Machine-learning estimates

When LaPd₄Al in Cmmm is calculated with ML-r²SCAN, the CIELAB lightness is 79.9.

When La₂₇Y₇Co₇NiAu₂ in Cmmm is calculated with ML-r²SCAN, the CIELAB lightness is 81.8.